Estimated by a model fitted to DFT

formula & functional & remark & work of separation [J m⁻²] \\
\hline
fluorite-type nickel disilicide (110)/rhombohedral lanthanum aluminate (10-14) interface & estimated r²SCAN+rVV10 & this method failed a lab check: work of separation & 1.47 \\
Pm-3m YMg(100) on Fm-3m GdSb(100) & estimated r²SCAN+rVV10 & - & 2.42 \\